Estimated by a model fitted to DFT

Crystal & Symmetry & System & Functional & Result \\
\hline
3C-SiC & F-43m & interstitial F next to interstitial F & ML-predicted HSE & binding energy (> 0 is attractive) for $\mathrm{F_{i}}^{-}$ + $\mathrm{F_{i}}^{+}$ -> ($\mathrm{F_{i}}$-$\mathrm{F_{i}}$)$^{0}$ 1.75 eV \\
hafnium zirconate & Pc, No. 7 & complex formed by interstitial Cu and interstitial Fe, an ordered alloy & surrogate HSE & binding energy (> 0 is attractive) for $\mathrm{Cu_{i}}^{-}$ + $\mathrm{Fe_{i}}^{0}$ -> ($\mathrm{Cu_{i}}$-$\mathrm{Fe_{i}}$)$^{-}$ 0.6 eV \\
zinc-blende InP & F-43m & N on P's site next to a vacancy of In & surrogate HSE & binding energy (> 0 is attractive) for $\mathrm{N_{P}}^{0}$ + $\mathrm{V_{In}}^{2-}$ -> ($\mathrm{N_{P}}$-$\mathrm{V_{In}}$)$^{2-}$ 0.39 eV \\
monoclinic zirconium(IV) oxide & - & complex formed by a Ba-on-Zr substitution and a Ca-on-Zr substitution & estimated HSE & binding energy (> 0 is attractive) for $\mathrm{Ba_{Zr}}^{0}$ + $\mathrm{Ca_{Zr}}^{2-}$ -> ($\mathrm{Ba_{Zr}}$-$\mathrm{Ca_{Zr}}$)$^{2-}$ 0.92 eV \\
α-aluminum(III) oxide & R$\bar{3}$c, No. 167 & complex formed by the O vacancy and interstitial Li & ML-predicted HSE & binding energy (> 0 is attractive) for $\mathrm{V_{O}}^{0}$ + $\mathrm{Li_{i}}^{+}$ -> ($\mathrm{V_{O}}$-$\mathrm{Li_{i}}$)$^{+}$ 1.02 eV \\
CuAu-I ordered InGaAs2 & P-4m2 & Sn on In's site next to interstitial Fe, an ordered alloy & ML-estimated HSE & binding energy (> 0 is attractive) for neutral defects 0.01 eV \\
diamond cubic Si & Fd-3m & interstitial Mn next to interstitial Ni & ML-estimated HSE & binding energy (> 0 is attractive) for $\mathrm{Mn_{i}}^{2+}$ + $\mathrm{Ni_{i}}^{0}$ -> ($\mathrm{Mn_{i}}$-$\mathrm{Ni_{i}}$)$^{2+}$ 0.22 eV \\
rutile tin(IV) oxide & P4$_2$/mnm, No. 136 & complex formed by a Cl-on-O substitution and a Ga-on-Sn substitution & surrogate HSE & binding energy (> 0 is attractive) for neutral defects 3.28 eV \\
monoclinic HfO2 & P21/c & interstitial Cu next to interstitial Cu & ML-predicted HSE & binding energy (> 0 is attractive) for $\mathrm{Cu_{i}}^{-}$ + $\mathrm{Cu_{i}}^{+}$ -> ($\mathrm{Cu_{i}}$-$\mathrm{Cu_{i}}$)$^{0}$ 1.02 eV \\
sinoite (disilicon dinitride oxide) & - & complex formed by a F-on-O substitution and interstitial Na & surrogate HSE & binding energy (> 0 is attractive) for $\mathrm{F_{O}}^{-}$ + $\mathrm{Na_{i}}^{-}$ -> ($\mathrm{F_{O}}$-$\mathrm{Na_{i}}$)$^{2-}$ 0.01 eV \\
bixbyite diindium trioxide & - & complex formed by an Ag-on-In substitution and a Si-on-In substitution & ML-predicted HSE & binding energy (> 0 is attractive) for Fermi level at the host's own trapped hole's level 0.51 eV \\
zinc-blende GeSi & F$\bar{4}$3m, No. 216 & complex formed by a Nb-on-Si substitution and interstitial F, an ordered alloy & estimated HSE & binding energy (> 0 is attractive) for neutral defects 1.19 eV \\